a-Si0.6Ge0.4O1.71N0.19 in contact with GaN | ML-r²SCAN with hybrid band edges (remark: a learned potential made the glass; this method failed a lab check) | electron barrier: 2.32 eV
a-B0.8Ge0.2O1.6 in contact with Si3Ge | ML-r²SCAN with hybrid band edges (remark: a learned potential made the glass; this method failed a lab check) | electron barrier: 3.10 eV
amorphous P0.7La0.3O2.2 on monolayer WSe2 | ML-r²SCAN with hybrid band edges (remark: a learned potential made the glass; this method failed a lab check) | electron barrier: 2.68 eV
amorphous Sr0.6Ca0.4O1 on Si | ML-r²SCAN with hybrid band edges (remark: a learned potential made the glass; this method failed a lab check) | electron barrier: 0.90 eV
a-Er0.6Mg0.4O0.95N0.24 in contact with 4H-SiC | ML-r²SCAN with hybrid band edges (remark: a learned potential made the glass; this method failed a lab check; 4f levels left out) | electron barrier: -0.25 eV
a-LaNbO4 in contact with Si | ML-r²SCAN with hybrid band edges (remark: a learned potential made the glass; this method failed a lab check) | electron barrier: 1.05 eV
a-Sc0.8Al0.2O1.29N0.14 in contact with monolayer MoTe2 | ML-r²SCAN with hybrid band edges (remark: a learned potential made the glass; this method failed a lab check) | electron barrier: 2.19 eV
a-Zn0.5Sr0.5O0.76N0.33 in contact with 4H-SiC | ML-r²SCAN with hybrid band edges (remark: a learned potential made the glass; this method failed a lab check) | electron barrier: -1.15 eV
a-Ge0.6Mg0.4O in contact with 4H-SiC | ML-r²SCAN with hybrid band edges (remark: a learned potential made the glass; this method failed a lab check) | electron barrier: -0.22 eV
a-Ge0.7Ta0.3O2.15 in contact with monolayer WSe2 | ML-r²SCAN with hybrid band edges (remark: a learned potential made the glass; this method failed a lab check) | electron barrier: 0.31 eV
a-Ho0.6Si0.4O1.7 in contact with 4H-SiC | ML-r²SCAN with hybrid band edges (remark: a learned potential made the glass; this method failed a lab check; 4f levels left out) | electron barrier: 1.31 eV
amorphous Mg2Y2O5 on 3C-SiC | ML-r²SCAN with hybrid band edges (remark: a learned potential made the glass; this method failed a lab check) | electron barrier: 2.71 eV
a-Hf0.6Y0.4O1.8 in contact with InGaAs2 | ML-r²SCAN with hybrid band edges (remark: a learned potential made the glass; this method failed a lab check) | electron barrier: 2.85 eV
amorphous P0.7Ga0.3O2.2 on Si | ML-r²SCAN with hybrid band edges (remark: a learned potential made the glass; this method failed a lab check) | electron barrier: 2.88 eV
a-BeO in contact with 3C-SiC | ML-r²SCAN with hybrid band edges (remark: a learned potential made the glass; this method failed a lab check) | electron barrier: 4.11 eV
a-Nb0.5Zr0.5O1.37N0.59 in contact with monolayer MoTe2 | ML-r²SCAN with hybrid band edges (remark: a learned potential made the glass; this method failed a lab check) | electron barrier: 0.03 eV